Estimates for ideal, clean interfaces

{"formula": "Co(111) (Fm-3m) with a CoSn(0001) (P6/mmm) overlayer", "xc": "ML-r²SCAN+rVV10", "work of separation [J m-2]": 3.9}
{"formula": "Pm-3m CoGa(110) on P-31m Ta2N(10-10)", "xc": "ML-r²SCAN+rVV10", "work of separation [J m-2]": 3.4}
{"formula": "Nb2GaC(0001) (P6_3/mmc) with a Pt3Te4(0001) (R-3m) overlayer", "xc": "ML-r²SCAN+rVV10", "work of separation [J m-2]": 2.5}
{"formula": "Pm-3m Ti3AlC(111) on P63/mmc Co(10-11)", "xc": "ML-r²SCAN+rVV10", "work of separation [J m-2]": 4.8}
{"formula": "TlBiS2(10-14) (R-3m) with a Ni3S2(21-31) (R32) overlayer", "xc": "ML-r²SCAN+rVV10", "remark": "this method failed a lab check: work of separation", "work of separation [J m-2]": 0.8}
{"formula": "P4/nmm BiOCl(001) on Pnma CaZrO3(001)", "xc": "ML-r²SCAN+rVV10", "work of separation [J m-2]": 0.5}
{"formula": "SrSnO3(001) (Pnma) with a Mg2GeO4(110) (Fd-3m) overlayer", "xc": "ML-r²SCAN+rVV10", "work of separation [J m-2]": 3.2}
{"formula": "I4/mcm Ta2Ni(110) on P3121 AlAsO4(0001)", "xc": "ML-r²SCAN+rVV10", "remark": "this method failed a lab check: work of separation", "work of separation [J m-2]": 3.8}
{"formula": "NiSi(001) (Pnma) with a Pt2Ge(10-11) (P-62m) overlayer", "xc": "ML-r²SCAN+rVV10", "work of separation [J m-2]": 3.1}
{"formula": "R32 Ni3S2(10-11) on Pm-3m SrTl(100)", "xc": "ML-r²SCAN+rVV10", "work of separation [J m-2]": 2.1}
{"formula": "Ta(111) (Im-3m) with a LaMg(100) (Pm-3m) overlayer", "xc": "ML-r²SCAN+rVV10", "work of separation [J m-2]": 2.9}
{"formula": "F-43m CdTe(111)A on P6322 BaAl2O4(0001)", "xc": "ML-r²SCAN+rVV10", "work of separation [J m-2]": 0.8}
{"formula": "RbDyS2(10-14) (R-3m) with a Ga2O3(100) (C2/m) overlayer", "xc": "ML-r²SCAN+rVV10", "work of separation [J m-2]": 0.7}
{"formula": "La2O3(0001) (P-3m1) with a Tb(10-11) (P6_3/mmc) overlayer", "xc": "ML-r²SCAN+rVV10", "remark": "this method failed a lab check: work of separation", "work of separation [J m-2]": 1.3}
{"formula": "Cu2MgSiS4(010) (Pmn2_1) with a SnS2(0001) (P-3m1) overlayer", "xc": "ML-r²SCAN+rVV10", "work of separation [J m-2]": 0.3}
{"formula": "Fm-3m Ni(110) on P42/mnm MoO2(101)", "xc": "ML-r²SCAN+rVV10", "work of separation [J m-2]": 2.2}